Estimates, from a fitted model

compound | ML-estimated Debye temperature Θ_D [K]
CaCo2Si3C, 540
LuSiPt, 270
Nb0.8Cr0.2B2, 870
Pr11Tl9Pd4 (Cmmm, no. 65), 180
MgMo2Pb2O8, 260
Cd3W2H2O10, 270
Zr2Cu17, 320
C0.02Ho0.98, 190
AgRh0.98Pd1.02Te4, 170
CeAs4Rh6 (P-6m2, no. 187), 310
Mn2.66Rh5Si1.95Ge0.05, 360
CoBiSeO, 210
YCo2Cu, 310
Ba0.41Yb0.59Pb3 (P63/mmc, no. 194), 130
Mo3Si2, 600
Sr0.2Ba0.8Lu2NiO5, 350